manganese(II) sulfide [Pnma], Mn vacancy migration, ion charge: 2, path: the easiest
functional: ML-r2SCAN+rVV10 on a learned potential's paths
migration barrier: 0.7 eV

WMo2N6 [P63/mmc], W migration by the interstitial mechanism, charge: 3, path: the easiest
functional: ML-r2SCAN on a learned potential's paths
migration barrier: 1.5 eV

Gd₈La₄Ca₃H₁₂O₁₃ [I4/mcm], Caᵢ diffusion, ion charge: 2, path: the easiest
functional: ML-HSE06 on a learned potential's paths
migration barrier: 1.1 eV

GaCsP₂ [P2₁2₁2₁], Cs vacancy migration, ion charge: 3, path: the easiest
functional: ML-r2SCAN on a learned potential's paths
migration barrier: 0.5 eV

Ba3SrPNO5 [Pnma], P migration by the vacancy mechanism, charge: 2, path: the easiest
functional: ML-r2SCAN on a learned potential's paths
migration barrier: 2.5 eV

V₆Ba₁₀O₂₅ [P6̄], Ba vacancy migration, ion charge: 2, path: the easiest
functional: ML-r2SCAN on a learned potential's paths
migration barrier: 1.1 eV

Ba9Sr9Sb2As4S12 [P-62m], Ba migration by the vacancy mechanism, charge: 2, path: the easiest
functional: ML-r2SCAN+rVV10 on a learned potential's paths
migration barrier: 1.3 eV

Ti₃Mg₄Sr₂O₁₂ [P4₃22], Mgᵢ diffusion, ion charge: 2, path: the easiest
functional: ML-r2SCAN on a learned potential's paths
migration barrier: 0.6 eV

K2Rb4LiCdBr9 [Cc], Li migration by the vacancy mechanism, charge: 1, path: the easiest
functional: ML-HSE06 on a learned potential's paths
migration barrier: 0.5 eV

Li₃NTe₄ [I4̄2m], Liᵢ diffusion, path: the easiest
functional: ML-r2SCAN on a learned potential's paths
migration barrier: 0.3 eV

Be₂B₂O₅ [Pna2₁], B vacancy migration, ion charge: 1, path: the easiest
functional: ML-r2SCAN on a learned potential's paths
migration barrier: 2.1 eV

K2O [Fm-3m], K migration by the vacancy mechanism, charge: 1, path: the easiest
functional: ML-HSE06 on a learned potential's paths
migration barrier: 0.2 eV

Sn₃Ti₈Sr₄BaO₂₄ [Pmm2], Snᵢ diffusion, ion charge: 2, path: the easiest
functional: ML-r2SCAN on a learned potential's paths
migration barrier: 0.6 eV

Cd₃Zn₂TeS₄ [I4̄m2], Cd vacancy migration, ion charge: 2, path: the easiest
functional: ML-HSE06 on a learned potential's paths
migration barrier: 0.8 eV

barium telluride [Fm3̄m], Te vacancy migration, ion charge: -2, path: the easiest
functional: ML-r2SCAN+rVV10 on a learned potential's paths
migration barrier: 1.8 eV

HfO [P-62m], O migration by the vacancy mechanism, path: the easiest
functional: ML-r2SCAN on a learned potential's paths
migration barrier: 3.4 eV

SrCa4P8 [C2/m], Sr migration by the vacancy mechanism, charge: 3, path: the easiest
functional: ML-r2SCAN on a learned potential's paths
migration barrier: 1.7 eV

EuSBr [P4/nmm], Br migration by the vacancy mechanism, path: the easiest
functional: ML-r2SCAN+rVV10 on a learned potential's paths
migration barrier: 0.6 eV

germanium monosulfide [F4̄3m], Ge vacancy migration, ion charge: 2, path: the easiest
functional: ML-r2SCAN on a learned potential's paths
migration barrier: 0.6 eV

C₆H₈Cl₂O₄Pb₂ [P2₁/c], Pb vacancy migration, ion charge: 2, path: the easiest
functional: ML-HSE06 on a learned potential's paths
migration barrier: 1.4 eV

Ru₂Ba₃O₉ [R3̄m], O vacancy migration, path: the easiest
functional: ML-r2SCAN on a learned potential's paths
migration barrier: 0.8 eV

PbIn₂CaO₆ [R3], O vacancy migration, ion charge: -2, path: the easiest
functional: ML-HSE06 on a learned potential's paths
migration barrier: 0.9 eV

Y2CuO4 [P4/ncc], O migration by the interstitial mechanism, charge: -2, path: the easiest
functional: ML-HSE06 on a learned potential's paths
migration barrier: 1.0 eV

GaZnBa [Imm2], Gaᵢ diffusion, path: the easiest
functional: ML-r2SCAN on a learned potential's paths
migration barrier: 0.5 eV